Estimated by a model fitted to DFT

At the ML-estimated HSE06 level, the Cd_La-V_La complex in hexagonal La2O3 (remark: shallow levels aren't counted) shows a -2/-4 ionization level above the VBM of 1.82 eV.
According to estimated HSE06, the 1NN complex of one C atom in place of a host Zn atom with O occupying one Te site in ZnTe in F-43m (remark: shallow levels aren't counted) has a thermodynamic +2/0 level above the valence band of 0.71 eV.
At the ML-HSE06 level, Li substituting for Si next to a Sc_Si substitution in α-quartz SiO2 (remark: shallow levels aren't counted) shows a +1/0 ionization level above the VBM of 1.33 eV.
According to ML-predicted HSE06, substitutional W on the Zr sublattice beside Ge on the Zr site in monoclinic ZrO2 (remark: shallow levels aren't counted) has a +1/-1 charge-state transition energy above the VBM of 3.55 eV.
According to estimated HSE06, the Cl_S-Ge_Mo pair in bulk 2H-MoS2 (remark: shallow levels aren't counted) has a 0/-1 thermodynamic level (from VBM) of 0.25 eV.
At the estimated HSE06 level, the H_i-K_i pair in β-Si3N4 (remark: shallow levels aren't counted) shows a E(+2/0) − E_VBM of 2.47 eV.
According to surrogate HSE06, Cd on Hf's site next to Sr on Hf's site in polar orthorhombic HfO2 (remark: shallow levels aren't counted) has a ε(-1/-2) above the valence band maximum of 1.21 eV.
According to surrogate HSE06, Ba substituting for Ga next to F in place of one As atom in zinc-blende GaAs (remark: shallow levels aren't counted) has a thermodynamic charge transition level (+1/-1) from the valence band of 0.94 eV.